Surrogate-model predictions

compound & symmetry & case & theory & result \\
\hline
SiC & F-43m & migration of interstitial P, 3C, charge 0 & ML-r2SCAN & rate-limiting migration barrier 1.46 eV \\
tetragonal ZrO2 & - & interstitial Ga atom in charge state +1 & ML-r2SCAN & migration barrier 1.56 eV \\
CdTe & F-43m & -1 state of Re atom at an interstitial site, zinc-blende & ML-predicted r2SCAN & long-range migration barrier 1.01 eV \\
Al2O3 & R-3c & I_int [+1], corundum & ML-estimated r2SCAN & hopping barrier for long-range diffusion 1.62 eV \\